Formula  Theory  Remark  Estimated Tauc gap energy ET [eV]
amorphous Co36Mg34Hf30 oxynitride with 27% N  ML-r²SCAN with HSE06's shift  a learned potential made the glass; this method failed a lab check  3.5
non-crystalline SiGeON (33 at.% Si, 5.8 at.% Ge, 28.1 at.% O and 33 at.% N)  ML-r²SCAN with HSE06's shift  a learned potential made the glass; this method failed a lab check  4.5
non-crystalline hafnium boron lanthanum oxide (B/(Hf+B+La) = 0.35, La/(Hf+B+La) = 0.21)  ML-r²SCAN with HSE06's shift  a learned potential made the glass; this method failed a lab check  5.9
non-crystalline Te-Si-Se (34 at.% Si and 7 at.% Se, balance Te)  ML-r²SCAN with HSE06's shift  a learned potential made the glass; this method failed a lab check  1.2
amorphous Hf53Fe47 oxide  ML-r²SCAN with HSE06's shift  a learned potential made the glass; this method failed a lab check  4.2
amorphous Si35As10Se55  ML-r²SCAN with HSE06's shift  a learned potential made the glass; this method failed a lab check  2.3
non-crystalline lanthanum tantalum oxide (La0.78Ta0.22O1.72)  ML-r²SCAN with HSE06's shift  a learned potential made the glass; this method failed a lab check  5.1
non-crystalline SiTaON (34.5 at.% Si, 3.8 at.% Ta, 27.7 at.% O and 33.9 at.% N)  ML-r²SCAN with HSE06's shift  a learned potential made the glass; this method failed a lab check  3.8
amorphous Zr90Ti10 oxide  ML-r²SCAN with HSE06's shift  a learned potential made the glass; this method failed a lab check  4.6
non-crystalline InSiLaON (22.6 at.% In, 15 at.% Si, 4.2 at.% La, 34.4 at.% O and 23.9 at.% N)  ML-r²SCAN with HSE06's shift  a learned potential made the glass; this method failed a lab check  2.8
amorphous Ge21Te38Se41  ML-r²SCAN with HSE06's shift  a learned potential made the glass; this method failed a lab check  1.0
non-crystalline tantalum silicon aluminum oxide (Si/(Ta+Si+Al) = 0.27, Al/(Ta+Si+Al) = 0.22)  ML-r²SCAN with HSE06's shift  a learned potential made the glass; this method failed a lab check  5.0
non-crystalline hafnium lutetium tantalum zirconium oxide (Lu/(Hf+Lu+Ta+Zr) = 0.15, Ta/(Hf+Lu+Ta+Zr) = 0.09, Zr/(Hf+Lu+Ta+Zr) = 0.08)  ML-r²SCAN with HSE06's shift  a learned potential made the glass; this method failed a lab check  5.1
amorphous Sb18Sn8Se74  ML-r²SCAN with HSE06's shift  a learned potential made the glass; this method failed a lab check  1.2
amorphous Si50Hf27Mg23 oxide  ML-r²SCAN with HSE06's shift  a learned potential made the glass; this method failed a lab check  6.2
non-crystalline Se-Te-Zn (20 at.% Te and 7 at.% Zn, balance Se)  ML-r²SCAN with HSE06's shift  a learned potential made the glass; this method failed a lab check  1.0